Machine-learning estimates, not calculations

surrogate HSE06 run on alpha-Al2O3, La_Al–Cu_i (remark: shallow levels aren't counted) finished: charge-state transition level (+/2+) referenced to the VBM = 2.81 eV
ML-r2SCAN run on Ga2O3 in C2/m, monoclinic, V_O-mediated N_O diffusion, β-phase, q = +3 finished: migration barrier = 1.89 eV